formula  theory  interface energy [J m⁻²]
Si(110)/Pd3Pb interface  ML-DFT-r2SCAN  -0.68